Estimated by a model fitted to DFT

With ML-estimated HSE06, we obtain for a complex of a lutetium substitutional on hafnium and potassium in an interstitial position in monoclinic hafnia a pairing energy (energy cost of separating the pair) for Lu_{Hf}[0] + Kᵢ[+] ⇌ (Lu_{Hf}-Kᵢ)[+] of 0.18 eV.
With estimated HSE06, we obtain for a complex of an indium substitutional on zirconium and a niobium substitutional on zirconium in m-zirconium dioxide a pairing energy (energy cost of separating the pair) for In_{Zr}[0] + Nb_{Zr}[+] ⇌ (In_{Zr}-Nb_{Zr})[+] of 0.13 eV.